Estimated by a model fitted to DFT

formula  theory  remark  result
B-terminated TiB2(0001)/Ir(001) interface  surrogate r2SCAN+rVV10  this method has passed no lab check, and failed one on pairs that react  ideal work of separation (W_sep) 5.5 J m-2
Ho2O2Se(0001) with a K3P(0001) overlayer  surrogate r2SCAN+rVV10  -  separation work 0.3 J m-2
Ir2P(110) with a Zr3Te(100) overlayer  surrogate r2SCAN+rVV10  -  separation work 4.2 J m-2
R-3m LiPb(11-20) on R3m GeTe(11-20)  surrogate r2SCAN+rVV10  this method failed a lab check: work of separation  separation work 0.6 J m-2
IrSi(011) with a TiB2(0001) overlayer  surrogate r2SCAN+rVV10  -  separation work 5 J m-2
Cu(100) with a hexagonal NbN(10-12) overlayer  surrogate r2SCAN+rVV10  -  separation work 3.4 J m-2
Pb(001) on PdSi(011) (MnP structure)  surrogate r2SCAN+rVV10  this method has passed no lab check, and failed one on pairs that react  ideal work of separation (W_sep) 1.4 J m-2
SnSe2(0001) with a ZrRu(110) overlayer  surrogate r2SCAN+rVV10  this method failed a lab check: work of separation  separation work 2.8 J m-2
Fm-3m ZrB12(100) on Cmc21 Ca3Ti2O7(110)  surrogate r2SCAN+rVV10  this method failed a lab check: work of separation  separation work 1.6 J m-2
IrO2(110)/Ti(0001) interface  surrogate r2SCAN+rVV10  this method has passed no lab check, and failed one on pairs that react  ideal work of separation (W_sep) 6.9 J m-2
KLaO2(0001) with a Sn(100) overlayer  surrogate r2SCAN+rVV10  this method failed a lab check: work of separation  separation work 0.3 J m-2
ZnGeAs2(100) with a LiF(100) overlayer  surrogate r2SCAN+rVV10  -  separation work 0.2 J m-2
rhombohedral LaAlO3(11-20) with a Ra(100) overlayer  surrogate r2SCAN+rVV10  this method failed a lab check: work of separation  separation work 0.7 J m-2
WS2(0001) with an OsAl2(101) overlayer  surrogate r2SCAN+rVV10  -  separation work 0.6 J m-2
AgMg(110) on BeAl2O4(101) (olivine structure)  surrogate r2SCAN+rVV10  this method failed a lab check: a work of adhesion's change between two substrates  ideal work of separation (W_sep) 1.4 J m-2
hexagonal BN(0001) with a ZrB2(10-11) overlayer  surrogate r2SCAN+rVV10  this method failed a lab check: work of separation  separation work 0.4 J m-2
PbTe(110) with a TlCl(110) overlayer  surrogate r2SCAN+rVV10  -  separation work 0.4 J m-2
KPrS2(10-14) with a MgO(100) overlayer  surrogate r2SCAN+rVV10  -  separation work 0.4 J m-2
Nb2AlC(0001) with an IrSi(101) overlayer  surrogate r2SCAN+rVV10  -  separation work 4.9 J m-2
Ge2As2Te5(0001) with a Cs2O(0001) overlayer  surrogate r2SCAN+rVV10  -  separation work 0.5 J m-2
LaSeF(10-12) with an Al(110) overlayer  surrogate r2SCAN+rVV10  this method failed a lab check: work of separation  separation work 1 J m-2
Cu2S(101) with an Ir(110) overlayer  surrogate r2SCAN+rVV10  this method failed a lab check: work of separation  separation work 3 J m-2
NiSb(10-11) with a SrSn(111) overlayer  surrogate r2SCAN+rVV10  -  separation work 1.8 J m-2
RbTbSe2(10-11) with a LaAsTe(001) overlayer  surrogate r2SCAN+rVV10  -  separation work 0.8 J m-2
Imma BaPbO3(121) on P31c Ge3N4(10-10)  surrogate r2SCAN+rVV10  -  separation work 2 J m-2
Zn(0001) with a NiTe2(0001) overlayer  surrogate r2SCAN+rVV10  -  separation work 0.7 J m-2
SrGeTeO6(0001) with a V2C(010) overlayer  surrogate r2SCAN+rVV10  this method failed a lab check: work of separation  separation work 1.2 J m-2
Fm-3m TiN(100) on P-3m1 MgCl2(0001)  surrogate r2SCAN+rVV10  this method failed a lab check: work of separation  separation work 0.4 J m-2
NbRu(101) with an YCo5(11-21) overlayer  surrogate r2SCAN+rVV10  -  separation work 4.4 J m-2
CdZnTe2(112) [zincblende (110)] with a ZnTe(110) overlayer  surrogate r2SCAN+rVV10  -  separation work 0.9 J m-2
Fd-3m Si(110) on F-43m GaSb(110)  surrogate r2SCAN+rVV10  -  separation work 1.6 J m-2
K3As(0001) with a HfH2(101) overlayer  surrogate r2SCAN+rVV10  this method failed a lab check: work of separation  separation work 0.4 J m-2